1. amorphous Se0.42Ge0.27B0.27Sb0.04: ML-r2SCAN+rVV10 (remark: a learned potential made the glass) Young's modulus 38 GPa
2. amorphous aluminum oxynitride (AlO1.091N0.273): ML-r2SCAN+rVV10 (remark: a learned potential made the glass) Young's modulus 179 GPa
3. amorphous Nb0.65Ga0.22Sc0.13Ox: ML-r2SCAN+rVV10 (remark: a learned potential made the glass) Young's modulus 80 GPa
4. amorphous Ge0.5Te0.36Ga0.14: ML-r2SCAN+rVV10 (remark: a learned potential made the glass) Young's modulus 45 GPa
5. amorphous Ge6Te66Se28: ML-r2SCAN+rVV10 (remark: a learned potential made the glass) Young's modulus 18 GPa
6. amorphous Hf0.48Y0.21Zr0.16Sc0.15Ox: ML-r2SCAN+rVV10 (remark: a learned potential made the glass) Young's modulus 138 GPa
7. amorphous germanium niobium oxynitride (Ge0.57Nb0.43O1.611N0.403): ML-r2SCAN+rVV10 (remark: a learned potential made the glass) Young's modulus 73 GPa
8. amorphous Zr58Y32Al10 oxynitride with 15% N: ML-r2SCAN+rVV10 (remark: a learned potential made the glass) Young's modulus 132 GPa
9. amorphous Co0.78B0.13P0.09: ML-r²SCAN (remark: a learned potential made the glass; the modulus is about 15% above a fully relaxed glass's) Young's modulus 168 GPa
10. amorphous Zn0.5Sr0.25Hf0.15Si0.1Ox: ML-r2SCAN+rVV10 (remark: a learned potential made the glass) Young's modulus 80 GPa
11. amorphous zinc gallium indium oxide (Ga/(Zn+Ga+In) = 0.37, In/(Zn+Ga+In) = 0.21): ML-r2SCAN+rVV10 (remark: a learned potential made the glass) Young's modulus 100 GPa
12. amorphous Si64B22C8Ge6: ML-r²SCAN (remark: a learned potential made the glass; the modulus is about 15% above a fully relaxed glass's) Young's modulus 107 GPa
13. amorphous P0.68Zr0.29Ti0.03Ox: ML-r2SCAN+rVV10 (remark: a learned potential made the glass) Young's modulus 64 GPa
14. amorphous Sb0.41Te0.32S0.27: ML-r2SCAN+rVV10 (remark: a learned potential made the glass) Young's modulus 21 GPa
15. amorphous Ta72Ge28 oxide: ML-r2SCAN+rVV10 (remark: a learned potential made the glass) Young's modulus 83 GPa
16. amorphous Sb0.5Se0.36Si0.14: ML-r2SCAN+rVV10 (remark: a learned potential made the glass) Young's modulus 23 GPa
17. amorphous Si0.46P0.26K0.21Li0.07Ox: ML-r2SCAN+rVV10 (remark: a learned potential made the glass) Young's modulus 38 GPa
18. amorphous Te0.65Ge0.18Sb0.17: ML-r2SCAN+rVV10 (remark: a learned potential made the glass) Young's modulus 22 GPa
19. amorphous Ge0.83As0.17: ML-r2SCAN+rVV10 (remark: a learned potential made the glass) Young's modulus 67 GPa
20. amorphous Hf0.71Lu0.29Ox: ML-r2SCAN+rVV10 (remark: a learned potential made the glass) Young's modulus 141 GPa
21. amorphous Si0.36Al0.29B0.25P0.1Ox: ML-r2SCAN+rVV10 (remark: a learned potential made the glass) Young's modulus 60 GPa
22. amorphous La0.49Nb0.31Si0.2Ox: ML-r2SCAN+rVV10 (remark: a learned potential made the glass) Young's modulus 76 GPa
23. amorphous Fe0.84Ta0.06B0.06P0.04: ML-r²SCAN (remark: a learned potential made the glass; the modulus is about 15% above a fully relaxed glass's) Young's modulus 149 GPa
24. amorphous Hf0.63Zr0.25Mg0.12Ox: ML-r2SCAN+rVV10 (remark: a learned potential made the glass) Young's modulus 145 GPa
25. amorphous Hf0.51Al0.25Ta0.24Ox: ML-r2SCAN+rVV10 (remark: a learned potential made the glass) Young's modulus 137 GPa
26. amorphous zirconium magnesium tin oxynitride (Zr0.64Mg0.24Sn0.12O0.88N0.587): ML-r2SCAN+rVV10 (remark: a learned potential made the glass) Young's modulus 139 GPa
27. amorphous B65C35 at 1.864 g/cm³: ML-r2SCAN+rVV10 (remark: a learned potential made the glass) Young's modulus 199 GPa
28. amorphous Co47Zr26B27: ML-r²SCAN (remark: a learned potential made the glass; the modulus is about 15% above a fully relaxed glass's) Young's modulus 162 GPa
29. amorphous silicon zirconium boron oxynitride (Si0.66Zr0.19B0.15O0.26N1.11): ML-r2SCAN+rVV10 (remark: a learned potential made the glass) Young's modulus 183 GPa
30. amorphous Ta0.59Hf0.17Ge0.13Si0.11Ox: ML-r2SCAN+rVV10 (remark: a learned potential made the glass) Young's modulus 89 GPa
31. amorphous Co0.71B0.22Al0.04Nb0.03: ML-r²SCAN (remark: a learned potential made the glass; the modulus is about 15% above a fully relaxed glass's) Young's modulus 185 GPa
32. amorphous Y45Al38Hf17 oxide: ML-r2SCAN+rVV10 (remark: a learned potential made the glass) Young's modulus 128 GPa